Machine-learning estimates, not calculations

Within ML-r2SCAN+rVV10, Zr(0001) on TiO2(110) (rutile structure) (remark: this method failed a lab check: a work of adhesion's change between two substrates) is found to have an interfacial work of separation of 3.33 J/m².
TlBr(110) covered by TaC(100) was studied in ML-r2SCAN+rVV10 (remark: this method failed a lab check: work of separation), where its interfacial work of separation equals 0.7 J/m².
W5Si3(101) covered by Pd5B2(100) was studied in ML-r2SCAN+rVV10, where its interfacial work of separation equals 4.02 J/m².
V2GaC(10-10) covered by TiRu(110) was studied in ML-r2SCAN+rVV10, where its interfacial work of separation equals 2.9 J/m².
Within ML-r2SCAN+rVV10, hexagonal BN(0001) covered by TiO(201) (remark: this method failed a lab check: work of separation) is found to have an interfacial work of separation of 0.5 J/m².
P-3m1 MgBe2N2(10-11) on I-42d ZnSnP2(100) was studied in ML-r2SCAN+rVV10, where its interfacial work of separation equals 0.43 J/m².
Within ML-r2SCAN+rVV10, MgSe2(100) covered by NbO(100) (remark: this method failed a lab check: work of separation) is found to have an interfacial work of separation of 2.49 J/m².
Within ML-r2SCAN+rVV10, P63/mmc Ho(0001) on P6/mmm NbB2(0001) is found to have an interfacial work of separation of 4.48 J/m².
ZrS2(0001) covered by TaAs2(20-1) was studied in ML-r2SCAN+rVV10 (remark: this method failed a lab check: work of separation), where its interfacial work of separation equals 0.37 J/m².
Within ML-r2SCAN+rVV10, MgPd(110) covered by ScGe(111) is found to have an interfacial work of separation of 2.14 J/m².
I23 Bi12GeO20(110) on R-3m KErTe2(10-11) was studied in ML-r2SCAN+rVV10, where its interfacial work of separation equals 0.73 J/m².
Within ML-r2SCAN+rVV10, Fm-3m ZrC(100) on P63/mmc C(0001) is found to have an interfacial work of separation of 0.42 J/m².
Hf3Ge2(110) covered by Mo5Ge3(101) was studied in ML-r2SCAN+rVV10, where its interfacial work of separation equals 4.21 J/m².
P6/mmm SrPd5(0001) on Fm-3m Al(100) was studied in ML-r2SCAN+rVV10, where its interfacial work of separation equals 4.69 J/m².
Pm-3m ZrIr3(111) on P63/mmc Ti(10-10) was studied in ML-r2SCAN+rVV10, where its interfacial work of separation equals 5.24 J/m².
Within ML-r2SCAN+rVV10, Pm-3m CoAl(110) on P4/mbm YB4(110) is found to have an interfacial work of separation of 3.66 J/m².
Within ML-r2SCAN+rVV10, tetragonal BaTiO3(210) covered by ZnSe2(110) is found to have an interfacial work of separation of 0.65 J/m².
Within ML-r2SCAN+rVV10, NiMnSb(111) covered by SiTe2(01-11) is found to have an interfacial work of separation of 1.94 J/m².
La(111) on VB(111) (CrB structure) was studied in ML-r2SCAN+rVV10 (remark: this method has passed no lab check, and failed one on pairs that react), where its interfacial work of separation equals 3.01 J/m².
an Ir(001)/matlockite-type LaOCl(001) stack was studied in ML-r2SCAN+rVV10 (remark: this method failed a lab check: a work of adhesion's change between two substrates), where its interfacial work of separation equals 0.81 J/m².
Within ML-r2SCAN+rVV10, SnO2(101) covered by Sc3InN(110) (remark: this method failed a lab check: work of separation) is found to have an interfacial work of separation of 4 J/m².
F-43m GaSb(111)B on P63/mmc Na3P(0001) was studied in ML-r2SCAN+rVV10, where its interfacial work of separation equals 1.07 J/m².
C2/m CuAl(10-1) on Cmcm BaCu4S3(010) was studied in ML-r2SCAN+rVV10 (remark: this method failed a lab check: work of separation), where its interfacial work of separation equals 1.36 J/m².
Within ML-r2SCAN+rVV10, cubic La(100) covered by TaB2(0001) is found to have an interfacial work of separation of 3.82 J/m².
Rh(001) on WB(112) (α-MoB structure) was studied in ML-r2SCAN+rVV10 (remark: this method has passed no lab check, and failed one on pairs that react), where its interfacial work of separation equals 5.05 J/m².
Within ML-r2SCAN+rVV10, TlCl(110) covered by NbAu2(10-10) (remark: this method failed a lab check: work of separation) is found to have an interfacial work of separation of 1.37 J/m².
Pmmn Cu3Sn(021) on P63/mmc Nb2GaC(0001) was studied in ML-r2SCAN+rVV10, where its interfacial work of separation equals 3.77 J/m².
HfMo2(111) covered by LaZn5(0001) was studied in ML-r2SCAN+rVV10, where its interfacial work of separation equals 4.28 J/m².
Within ML-r2SCAN+rVV10, Tm(0001) covered by AlB2-type YSi2(11-20) is found to have an interfacial work of separation of 2.55 J/m².
Within ML-r2SCAN+rVV10, MoB(001) covered by Ag2F(01-11) is found to have an interfacial work of separation of 2.23 J/m².
Within ML-r2SCAN+rVV10, Ag2O(100) covered by Ir(111) (remark: this method failed a lab check: work of separation) is found to have an interfacial work of separation of 2.8 J/m².
La4Ti3O12(01-12) covered by Mg(0001) was studied in ML-r2SCAN+rVV10 (remark: this method failed a lab check: work of separation), where its interfacial work of separation equals 1.12 J/m².